Provenance: each value below was estimated by a machine-learned model emulating the named method, and none was calculated or measured. Some random noise has been added.

Based on estimated r2SCAN+rVV10, the relaxed interfacial work of separation for ZrO2 (101) (tetragonal zirconia structure) coated with Cd (0001), with 1.1e15 carbon atoms per square centimetre at the boundary (remark: this method failed a lab check: a work of adhesion's change between two substrates) is estimated at 0.4 J/m2.
Result for antimony at a site normally held by Si placed at the AlN0.14O1.29-on-Si (100) interface (remark: an idealized interface; a learned potential made the glass), estimated r²SCAN level, segregation energy (best interface site versus semiconductor bulk, negative values favour pile-up): -0.96 eV.
The value we adopt for the estimated r²SCAN work of separation of the Rh (111)/TiN (001) (rock salt structure) junction incorporating fluorine at a coverage of 0.27 ML (remark: not checked against measurements) is 0.30 J/m2.
With estimated r²SCAN, the dopant segregation energy (best interface site relative to the semiconductor interior, negative if the interface is preferred) for the Sn/Si (110) heterointerface hosting substitutional zinc on the Si site (remark: an idealized interface) is -1.11 eV.
Entry for the nitrogen interstitial located at the Ge (100)/Ni2Ga3 (relaxed from COD 7221118) boundary (remark: an idealized interface): estimated r²SCAN segregation energy (negative when the best interface site is more stable than a site inside the semiconductor) = -1.9 eV.
Based on estimated HSE06, the interstitial binding energy (relative to the existing neutral cluster and a distant neutral interstitial, positive if bound) for the defect in diamond cubic Si (Fd-3m) made by adding an extra palladium atom between lattice sites to a cluster of three As substituted next to a vacancy is estimated at 2.5 eV.
For the segregation energy per dopant atom for a substitutional arsenic atom at the interface between ZrN0.19O1.71 and SiGe3 (001) (remark: an idealized interface; a learned potential made the glass), the estimated r²SCAN value is -0.5 eV.
Here the incremental binding energy (separate cluster and interstitial minus the combined complex, all neutral) for an interstitial sodium atom added to a cluster of one Sn substituted next to a vacancy in Ge is given by estimated HSE06 as 1.4 eV.
